Predictions of a model fitted to DFT for possibly hypothetical materials:

With ML-HSE06 with spin–orbit coupling, we obtain for In0.25Al0.1875Ga0.5625As/MgS0.625Se0.375 on GaSb(001) (remark: this method failed a lab check) a ΔEv (first layer relative to the second layer) of 1.9 eV. With ML-r²SCAN on a learned potential's paths, we obtain for Li diffusion via vacancies in Li2MgSiSe4 (space group Pmn2_1) (ion charge: 2, path: the easiest) an Em of 0.5 eV. With ML-DFT-r2SCAN, we obtain for a (110) slab of AgZnGaO3 (space group I-42d) an ionization potential (IP) of 6.0 eV. Calculations on Cs2Ni(SeO4)2·6H2O (space group P21/c) with ML-r²SCAN+U yield a hole mass of 13 m_0. Calculations on a (010) slab of PtTe2O8 (space group P2/c) with ML-DFT-r2SCAN yield a specific surface energy of 1.0 J/m². With ML-r²SCAN+rVV10, we obtain for P-6m2 WC(10-10) on P-3m1 MgAl2C2(10-11), fit 2 (remark: this method failed a lab check) an interface separation energy of 2.0 J/m². With ML-r²SCAN+rVV10, we obtain for orthorhombic Gd3GaO6 (110)/hexagonal InGaO3 (0001) (remark: this method failed a lab check) an interface separation energy of 1.6 J/m². Calculations on a (110) slab of LiAgTe (space group F-43m) with ML-DFT-r2SCAN yield a specific surface energy of 0.3 J/m². With an ML model of a dielectric-dependent hybrid with spin–orbit coupling, we obtain for a LaAlxSc1−xO3 (x = 0.75)/AgTaxNb1−xO3 (x = 0.5) heterostructure, coherently strained to (001)-oriented BaTiO3 (remark: this method failed a lab check) a ΔEv (first layer relative to the second layer) of -0.7 eV. Calculations on the Pt2Ga3/CdTe (001) metal-semiconductor junction with ML-r²SCAN with HSE06 band edges (remark: this method failed a lab check) yield a barrier height ΦBn of 0.4 eV. Calculations on In15Bi4Sb (space group P4/mmm) with ML-r²SCAN+rVV10 yield an ωp of 6.9 eV. Calculations on stannite Ag2ZnGeSe4 with ML-r²SCAN+rVV10 yield an elastic shear modulus of 16 GPa.